Estimates for ideal, clean interfaces

InGaO3(10-12) (P6_3/mmc)/InSb(100) (F-43m)
functional: ML-predicted r²SCAN+rVV10
W_sep: 1 J/m^2

CoSn2(101) (I4/mcm)/LiNbO2(0001) (P6_3/mmc)
functional: ML-predicted r²SCAN+rVV10
remark: this method failed a lab check: work of separation
W_sep: 0.9 J/m^2

Cr3C2(001) (Pnma)/HfH2(101) (I4/mmm)
functional: ML-predicted r²SCAN+rVV10
W_sep: 3.4 J/m^2

PbBrF(001) (P4/nmm)/SiC(110) (F-43m)
functional: ML-predicted r²SCAN+rVV10
W_sep: 0.4 J/m^2

SrGa2Te4(110) (Cccm)/InSe(0001) (R3m)
functional: ML-predicted r²SCAN+rVV10
W_sep: 0.2 J/m^2

PdCoO2(01-15) (R-3m)/SrCaGe(001) (Pnma)
functional: ML-predicted r²SCAN+rVV10
remark: this method failed a lab check: work of separation
W_sep: 2.4 J/m^2

MgAl2C2(0001) (P-3m1)/InGaO3(0001) (P6_3/mmc)
functional: ML-predicted r²SCAN+rVV10
W_sep: 1.5 J/m^2

Ni3Sn4(100) (C2/m)/Pd7Se4(010) (P2_12_12)
functional: ML-predicted r²SCAN+rVV10
W_sep: 2.8 J/m^2

CuAu3(111) (Pm-3m)/Bi4Se3(0001) (R-3m)
functional: ML-predicted r²SCAN+rVV10
W_sep: 1 J/m^2

Fd-3m LaPt2(111) on P4/mmm CuAu(101)
functional: ML-predicted r²SCAN+rVV10
W_sep: 2.7 J/m^2

Ag(110) (Fm-3m)/TiB2(10-11) (P6/mmm)
functional: ML-predicted r²SCAN+rVV10
W_sep: 2.2 J/m^2

CaIn2P2(10-12) (P6_3/mmc)/RbO(001) (Immm)
functional: ML-predicted r²SCAN+rVV10
W_sep: 0.4 J/m^2

SrNbO3(100) (Pnma)/Nb2Se3(10-1) (P2_1/m)
functional: ML-predicted r²SCAN+rVV10
W_sep: 1.3 J/m^2

NiMnSb(100) (F-43m)/ScNiSb(110) (F-43m)
functional: ML-predicted r²SCAN+rVV10
remark: this method failed a lab check: work of separation
W_sep: 2.6 J/m^2

TmAu(100) (Pm-3m)/Lu2Ti2O7(100) (Fd-3m)
functional: ML-predicted r²SCAN+rVV10
remark: this method failed a lab check: work of separation
W_sep: 2.1 J/m^2

R-3 ZnPtF6(01-12) on Cmc21 Si2N2O(100)
functional: ML-predicted r²SCAN+rVV10
W_sep: 2.5 J/m^2

HfO2(111) (Fm-3m)/B6P(0001) (R-3m)
functional: ML-predicted r²SCAN+rVV10
W_sep: 2.2 J/m^2

CrB(111) (Cmcm)/HgCdO2(100) (C2/m)
functional: ML-predicted r²SCAN+rVV10
remark: this method failed a lab check: work of separation
W_sep: 1.8 J/m^2

HfB2(0001) (P6/mmm)/BaAl2O4(0001) (P6_322)
functional: ML-predicted r²SCAN+rVV10
remark: this method failed a lab check: work of separation
W_sep: 2.6 J/m^2

InPS4(100) (I-4)/GeO2(100) (P4_2/mnm)
functional: ML-predicted r²SCAN+rVV10
W_sep: 0.2 J/m^2

Ca(001) deposited on NaCl(001) (rock salt structure)
functional: ML-predicted r²SCAN+rVV10
remark: this method failed a lab check: a work of adhesion's change between two substrates
W_sep: 0.2 J/m^2

Fm-3m Ir2P(100) on Pnma Sb2S3(100)
functional: ML-predicted r²SCAN+rVV10
remark: this method failed a lab check: work of separation
W_sep: 2.3 J/m^2

LiPd(0001) (P-6m2)/BaSnO3(100) (Pm-3m)
functional: ML-predicted r²SCAN+rVV10
remark: this method failed a lab check: work of separation
W_sep: 2.8 J/m^2

VRh3(110) (Pm-3m)/ZrO2(110) (Pca2_1)
functional: ML-predicted r²SCAN+rVV10
remark: this method failed a lab check: work of separation
W_sep: 2.7 J/m^2